Estimates for ideal, clean interfaces

ML-predicted r²SCAN+rVV10 run on P6/mmm MgB2 (10-10)/P4mm BaTiO3 (100) junction (remark: this method failed a lab check: work of separation) finished: work of separation (WoS) = 2.75 J/m^2
ML-predicted r²SCAN+rVV10 run on P6_3/mmc Ru (10-10)/Cmmm BiTi8O7 (010) junction finished: work of separation (WoS) = 3.67 J/m^2